Estimates, from a fitted model

# ML-estimated elastic constant c44 [GPa]; ML-estimated volume per atom [Å³]; ML-estimated highest phonon frequency [cm⁻¹]
Rb3LiCr2O8 | 12 17.24 960
CsK2ScTa2O8 (P-3m1) | 33 16.16 890
Cd3F15Mn2Na2Rb3 | 24 15.26 510
SrBr2O6 | 17 16.37 830
Mg3In2Si3Se12 | 18 25.5 480
Ca3Ga3N5 | 75 13.71 720
Rb3I2Br | 3.4 46.2 91
Cs4NiTlF9 | 11 20.1 500
GdMgMn8Ge5O5 | 60 14.07 540
K3LiCr2O8 | 13 15.73 960
CsGe3 | 12 30.8 280
SrICl | 13 32.1 190
TiO1.72Se0.28 | 54 12.46 720
RbBaF3 | 14 22.0 290
SeF6 | 2.5 14.77 840
Cd2Si | 33 21.9 210
Ti0.18Ni1.82 | 120 11.22 300
Cs3Sc2Br9 | 6.1 34.7 250
Hf0.77Ce0.23O2 | 80 12.05 750
Ca0.4Sr0.6WO4 | 35 13.63 920
CsMgF3 (Pm-3m) | 34 15.70 410
MgTiMoO6 | 47 11.80 940
Rb0.2K0.8I | 3.6 45.7 110
TlNiCl3 | 9 23.6 310
Cr2IrO5 | 100 10.18 760
Ni3.04Al0.836Pt0.044Ta0.08 | 130 11.47 330
Rh0.12Ru0.88 | 180 13.59 260
Mn3Pd | 80 14.43 240
KCl0.2I0.8 | 4.2 41.3 130
GaAsS4 (P3121) | 22 23.5 440
Si0.92Sn0.08F4 | 10 14.82 960
Hf3Fe7 | 90 14.20 340